Estimated by a model fitted to DFT

Crystal; Space group; Case; Method; Remark; (1−/3−) level relative to the valence band maximum [eV]
monoclinic HfZrO4; Pc; pair made of Ca substituting for Zr and La substituting for Zr, an ordered alloy; estimated HSE06; shallow levels aren't counted; 1.47